## CaHfO6Sc2 in R3, no. 146
ML-r²SCAN results
estimated volumetric deformation potential of the energy gap: -2.62 eV

## Na2BaB6O11 in C2/c
ML-r²SCAN results
estimated volumetric deformation potential of the energy gap: -4.53 eV

## GdPrS3 in P2_1/m, no. 11
ML-r²SCAN results
remark: 4f levels left out
estimated volumetric deformation potential of the energy gap: 2.87 eV

## FLa2O5Sb in P2_1/c, no. 14
ML-r²SCAN results
estimated volumetric deformation potential of the energy gap: -6.41 eV